* CaLa3Al2 (Pmc21): ML-r²SCAN λ × ρ_0 32.1 ×10⁻¹⁶ Ω m²
* Ba₁₀Co₅Cr₂Ni₃Se₁₂Te₁₈ (No. 4): ML-r²SCAN energy advantage of parallel spin alignment over the best alternative arrangement -4 meV per magnetic atom
* Al₂La₂MnPt₉Sn (No. 164): ML-r²SCAN electronic density of states at the Fermi level N(E_F) 0.375 per eV per atom
* Er₂₂Pt₄RhTe (No. 127): ML-r²SCAN imaginary part of the relative permittivity at 633 nm 17.7
* AgAsBa₂F (No. 59): ML-r²SCAN+rVV10 550 nm reflectance 32.0 %
* Bi₃Co₃SbSn₆Sr₂Y₄ (No. 160): ML-r²SCAN+rVV10 imaginary part of the dielectric constant due to interband transitions at 1 eV 18.9
* Fe₂O₁₂Te₂W (No. 10), at 300 kelvin: ML-r²SCAN+U median phonon mean free path for heat conduction 60 nm
* TaB2 (P6/mmm): ML-r²SCAN Young's modulus E 505 GPa
* BiFeHfO₆Pb (No. 146): ML-r²SCAN+U shifted to the HSE06 gap threshold energy for direct absorption of 10 per micrometer 3.70 eV
* Br₂Ca₂Se (No. 164): ML-r²SCAN+rVV10 hole DOS mass m_dh 2.22 mₑ
* Fe₂Ir₇Mn₃ (No. 166): ML-r²SCAN Fermi-level DOS including spin-orbit effects 0.80 per eV per atom
* IrRh₉Ta₂ (No. 123): ML-r²SCAN density of states at the Fermi energy 0.79 per eV per atom